Formula  Symmetry  System  Functional  Electron work function [eV]
Sr3Ga5  Cmcm  (001) surface plane  ML-DFT-r2SCAN  2.64
ThOs2P2  P4/nmm  (100) surface  ML-DFT-r2SCAN  4.11
WIr2Si4  Immm  (015) surface plane  ML-DFT-PBEsol  4.84
PdSnAs  P21/c  (010) surface plane  ML-DFT-r2SCAN  4.66
SrTiSb2  R-3m  (0001) surface plane  ML-r2SCAN+rVV10  2.17
SrHf2H6  P4/nmm  (001) surface plane  ML-DFT-r2SCAN  1.99
AcIr3Pt2  P6/mmm  (30-31) surface  ML-DFT-r2SCAN  4.24
Fe8Co  I4/mmm  (001) surface plane  ML-DFT-r2SCAN  3.76